Machine-learning estimates, not calculations

When a complex of an In monovacancy and a Ni interstitial in bixbyite indium oxide is calculated with estimated DFT-HSE06, the complex binding energy (neutral pair from neutral constituents, positive if bound) is 3.74 eV.
We ran surrogate DFT-HSE06 on a complex of a substitutional La impurity at the Ga site and a substitutional Mo impurity at the In site in CuAu-I ordered In0.5Ga0.5As (P-4m2) (an ordered alloy) and found that its complex binding energy (EF at midgap, positive if bound) is 0.12 eV.
When a complex of a substitutional C impurity at the S site and a substitutional Sn impurity at the Mo site in molybdenite (molybdenum disulfide) (P63/mmc) is calculated with ML-DFT-HSE06, the complex binding energy ((C_S-Sn_Mo)^{0} from C_S^{0} + Sn_Mo^{0}, positive if bound) is 0.6 eV.
We ran ML-predicted DFT-HSE06 on As on Si's site next to Zr on Si's site in HfSiO4 (I41/amd) and found that its complex binding energy ((As_Si-Zr_Si)^{3-} from As_Si^{3-} + Zr_Si^{0}, positive if bound) is 0.52 eV.
When a complex of a substitutional Al impurity at the In site and a substitutional Zr impurity at the Ga site in monoclinic IGZO (P2/m) (an ordered alloy) is calculated with ML-estimated DFT-HSE06, the complex binding energy (EF at the CBM, positive if bound) is 0.12 eV.
When a complex of a substitutional K impurity at the Si site and a substitutional Se impurity at the N site in beta-silicon nitride is calculated with ML-predicted DFT-HSE06, the complex binding energy ((K_Si-Se_N)^{1+} from K_Si^{0} + Se_N^{1+}, positive if bound) is 1.53 eV.
When a complex of a substitutional Nb impurity at the Si site and a substitutional P impurity at the Si site in alpha-quartz silica is calculated with estimated DFT-HSE06, the complex binding energy ((Nb_Si-P_Si)^{2-} from Nb_Si^{1-} + P_Si^{1-}, positive if bound) is 0.56 eV.
When a complex of a substitutional As impurity at the Si site and a Li interstitial in zincblende Si0.5Ge0.5 (an ordered alloy) is calculated with ML-predicted DFT-HSE06, the complex binding energy ((As_Si-Li_i)^{0} from As_Si^{1+} + Li_i^{1+} + 2 e⁻, positive if bound) is 0.16 eV.
When a complex of a substitutional Ga impurity at the P site and a substitutional Si impurity at the In site in indium phosphide is calculated with ML-estimated DFT-HSE06, the complex binding energy (EF at the CBM, positive if bound) is 1 eV.
We ran ML-DFT-HSE06 on a complex of a substitutional Be impurity at the W site and a substitutional Se impurity at the S site in tungstenite (tungsten disulfide) (P63/mmc) and found that its complex binding energy (EF at the VBM, positive if bound) is 0.28 eV.
We ran ML-predicted DFT-HSE06 on Cd on Si's site next to interstitial C in 4H-SiC (P63mc) and found that its complex binding energy ((Cd_Si-C_i)^{2-} from Cd_Si^{2-} + C_i^{0}, positive if bound) is 0.77 eV.
We ran ML-predicted DFT-HSE06 on a complex of a substitutional Re impurity at the Al site and an O monovacancy in corundum (alumina) and found that its complex binding energy ((Re_Al-V_O)^{1-} from Re_Al^{1-} + V_O^{0}, positive if bound) is 1.96 eV.